# Machine-learning estimates for known or invented materials (not first-principles results)

Ca2InCr3Se8 (No. 166) | ML-DFT (r2SCAN) | vibrational energy at 0 K 30.1 meV atom⁻¹
KMo3O9 (No. 12) | ML-r²SCAN+U+rVV10 | FM stabilisation energy against the most favourable competing order -3 meV per magnetic atom